Compound; Symmetry; Theory; Phonon free energy F_ph(1000 K) [meV/atom]
Sc₃SbO₇; Cmcm; ML-r²SCAN; -196
BiInN₂; R3m; ML-r2SCAN+rVV10; -309
Ba₆Ti₂₃; Fm3̄m; ML-r²SCAN; -414
Cs4AlFeB2Mo4O18; P1; ML-r2SCAN+U; -245